These calculated values have been blurred a little, so none is exact.

Applied to a substitutional C impurity (Ge or Si site) at the Si0.5Ge0.5-on-Si(110) interface (1.19·10¹⁴ at./cm²) (remark: the alloy is an ordered stand-in), approximate HSE06 hybrid DFT gives the energy to transfer the dopant from the Si0.5Ge0.5 interior to the interface as -0.14 eV.
[approximate HSE06 hybrid DFT] The (0/-) charge transition level below the CBM for Cl on S's site next to F on S's site in 2H-MoS2 (P63/mmc) is about 0.43 eV.
If approximate PBE0 is used for the C_O–Y_Hf complex in monoclinic HfZrO4 (Pc, compositionally ordered alloy), the resulting metastable (0/-) charge transition level above the VBM is about 3.85 eV.
In the case of a substitutional As impurity (Ge or Si site) at the Si0.5Ge0.5-on-Si(001) interface (1.69·10¹⁴ at./cm²) (remark: the alloy is an ordered stand-in), the site energy when replacing a host atom in the second silicon atomic layer, with the main interface site taken as zero from approximate r2SCAN meta-GGA is about 0.0 eV.
What does approximate r²SCAN+rVV10 with HSE06 band edges give for the band offset VBM(Y2MoO6) − VBM(SrTiN2) of Y2MoO6(100) [C2/c] on SrTiN2(001) [P4/nmm]? -2.32 eV.
In approximate r2SCAN meta-GGA, the upper-bound estimate of the three-dimensional migration energy barrier associated with interstitial K diffusion in monoclinic HfO2 (P2_1/c, monoclinic, 1+ charge state) is 2.79 eV.
The approximate HSE06 hybrid DFT data give the pairing energy for neutral pair from neutral constituents (isolated defects minus complex) for the N_O–V_O complex in tetragonal ZrSiO4 (I4_1/amd) as 1.10 eV.
Within the approximate HSE06 hybrid DFT approximation, the metastable (-/2-) charge transition level above the VBM for Y on Zr's site next to a vacancy of O in HfZrO4 (Pc, an ordered alloy) takes the value about 5.1 eV.
Approximate HSE06 + spin-orbit coupling | the Al0.5Ga0.5As0.875Sb0.125–gallium arsenide heterointerface grown on GaAs(001) | band offset CBM(GaAs) − CBM(Al0.5Ga0.5As0.875Sb0.125) | about -0.41 eV
The value we adopt for the approximate r²SCAN+rVV10 with HSE06 band edges band offset CBM(HfO2) − CBM(Rh2S3) of hafnium oxide (100) [P4_2/nmc] on rhodium(III) sulfide (010) [Pbcn] is about 4.1 eV.
For a gallium(II) sulfide/In2Se3-oct van der Waals heterostructure (remark: this method failed a lab check: barrier for holes), the approximate r²SCAN+rVV10 with HSE06 band edges band offset VBM(In2Se3-oct) − VBM(GaS) is 0.35 eV.
For H as an interstitial at the interface of Si0.75Ge0.25 on Si(110) (1.19×10¹⁴ per cm²) (remark: the alloy is an ordered stand-in), the energy to transfer the dopant from the Si0.75Ge0.25 interior to the interface at the approximate r2SCAN meta-GGA level of theory is about 0.0 eV.
The approximate r2SCAN meta-GGA value of the maximum saddle-point energy of jumps in which the solute moves for diffusion of the Zn_La-V_La complex in trigonal La2O3 (P-3m1, hexagonal, 4- charge state) (remark: The guest and the vacancy have formal charges of one sign, so they may repel, and be kept together only by the definition) is 0.49 eV.
For reference, the approximate HSE06 + spin-orbit coupling band offset VBM(MgTe) − VBM(Zn0.125Cd0.875Se0.25Te0.75) for MgTe/Zn0.125Cd0.875Se0.25Te0.75 on CdTe(110) is -0.62 eV.
For In for Si in plane 2 (site 1, with 4 Si as neighbours) at a contact of amorphous Ti0.33Si0.67 on Si, sample 2, we find the approximate r²SCAN (VASP, relaxed, k points: 4, spin orbit: False) segregation energy relative to the bulk to be about -0.31 eV.
